Estimated by a model fitted to DFT

Task: estimate the ML-HSE06 result for W occupying one Hf site next to W occupying one Hf site in monoclinic HfO2 (P21/c) (remark: shallow levels aren't counted).
Answer: transition level above valence band (+2/+1) 3.28 eV

Q: What does ML-predicted HSE06 give for a complex of carbon at an oxygen site and substitutional copper on the aluminum sublattice in α-Al2O3 (remark: shallow levels aren't counted)?
A: The transition level for +4/+3 relative to the VBM is 1.38 eV.

Task: estimate the ML-HSE06 result for the Mn-on-Ga substitution as a nearest neighbour of substitutional Hf on the Ga site in wurtzite GaN.
Answer: binding energy when E_F lies at the valence band's top -0.67 eV

Task: estimate the ML-predicted HSE06 result for substitutional Lu on the Hf site next to Lu substituting for Hf in HfZrO4 (Pc) (an ordered alloy) (remark: shallow levels aren't counted).
Answer: thermodynamic charge transition level (0/-2) from the valence band 1.08 eV

Task: estimate the ML-HSE06 result for a manganese interstitial beside an extra, interstitial chlorine atom in beta-Ga2O3 (remark: shallow levels aren't counted).
Answer: +3/+2 level relative to the VBM 1.87 eV

Task: estimate the estimated HSE06 result for F substituting for Si next to a single F interstitial in 4H-SiC.
Answer: binding energy (Fermi level at mid-gap) 2.92 eV

Task: estimate the ML-predicted HSE06 result for tantalum substituting for gallium beside a Cl_As substitution in zinc-blende GaAs.
Answer: binding energy when E_F lies at the conduction band's bottom 0.79 eV

Task: estimate the ML-r2SCAN result for the Y_Si-V_Si pair [-1] in silicon.
Answer: migration enthalpy 2.17 eV

Task: estimate the surrogate HSE06 result for Ge on C's site next to Pd on C's site in diamond (C).
Answer: binding energy (positive if they attract) (Ge_C(0) + Pd_C(0) → Ge_C–Pd_C(0)) -0.22 eV

Q: What does estimated HSE06 give for S on O's site next to Sb on Ge's site in rutile GeO2?
A: The binding energy of the pair in charge state +3 is -0.72 eV.